Calculated results with some random noise added

* polar orthorhombic HfO2 in No. 29, Mg_Hf–C_O: approximate HSE (remark: C_O–Mg_Hf(-2) has rearranged away from the named sites; the host may rearrange around C_O–Mg_Hf(-2)) (-2/-1) charge transition level above the VBM 3.86 eV